Rb₄Ba₃BiC₄O₁₂SeF₃ (space group Pmm2) by ML-r2SCAN meta-GGA -> mean electron effective mass 1.20 m_e
Al23Sn2Te11Sb12 (space group P3m1), (11-20) surface by ML-r2SCAN meta-GGA -> surface energy 0.55 J/m2
In₄AuIrY₂ (space group Amm2) by ML-r2SCAN meta-GGA -> formation energy -0.68 eV/atom
In₂Pt₄Sr₃ (space group I4₁/amd) by ML-r2SCAN meta-GGA -> shear modulus 26.8 GPa